Estimates, from a fitted model

Columns: ML-estimated E_g [eV]; ML-estimated formation enthalpy [eV/atom]; ML-estimated shear modulus G [GPa]
ZnAl₂S₃.₉₅O₀.₀₅: 3.58 -1.31 46
TmP₂Sr₀.₀₅Bi₀.₉₅O₈: 4.38 -2.67 48
B₃KO₇Si: 7.41 -2.81 47
Al₁₀OTe₁₄: 1.96 -0.77 14
strontium calcium cadmium phosphide (Sr₀.₉₆Ca₀.₀₄Cd₂P₂) [P-3m1]: 1.44 -0.72 36
cadmium zinc selenide (Cd₀.₄₈Zn₀.₅₂Se): 2.10 -0.78 21
Cl₃K₂O₉Rb: 7.85 -0.83 9
Dy₂MnS₂₃Sb₁₂: 1.25 -0.57 19